At the ML-r2SCAN+rVV10 with HSE06 band edges level, a missing Ba atom (VBa) in BaMg₂Bi₂ [P-3m1] (remark: further charges may be stable) shows a trap level E_t − E_v (0/-) of 0.0 eV. According to ML-r2SCAN+U and PBEsol+U, CdNi₂Co(VO₄)₃ [Imma] has an ε_s of 12. According to ML-r2SCAN, the (10-4) surface of LiErO2 [P21/c] (remark: 4f levels left out) has an ionization potential of 5.1 eV. According to ML-r2SCAN, a (101) slab of NaGdTaNbO₇ [Imma] has an E_surf of 1.2 J/m^2. According to ML-r2SCAN+rVV10, Ca₂ZnSbAs [P2₁/m] has a shear elastic modulus of 22 GPa. At the ML-r2SCAN with hybrid band edges level, the a-Ga₀.₆Al₀.₄O₁.₅–gallium nitride interface (remark: a learned potential made the glass; this method failed a lab check) shows a ΔE_c (insulator relative to the semiconductor) of 1.1 eV. According to ML-r2SCAN, InAlP₂(001) with a VNi₂Ga overlayer has an interface energy of 0.2 J/m^2. At the ML-r2SCAN with HSE06's shift level, amorphous Ga–Te–Se (33 at.% Ga, 22 at.% Te and 45 at.% Se) (remark: a learned potential made the glass; this method failed a lab check) shows an estimated optical band gap E_g from the Tauc plot of 1.1 eV. At the ML-r2SCAN level, CeNd₇Te₆Se₈ [P-1] shows a shear elastic modulus of 24 GPa. According to ML-HSE06, a (110) slab of YBS₃ [Cmcm] (from the bulk band edges) has an ionization potential of 6.6 eV. At the ML-r2SCAN+rVV10 with HSE06 band edges level, the monolayer zirconium triselenide/vanadium ditelluride interface (remark: this method failed a lab check) shows a Schottky barrier height for electrons of 0.4 eV. At the ML-r2SCAN+rVV10 level, C₁₉H₁₆N₂Se₂S [P-1] shows an electron effective mass of 5 m0.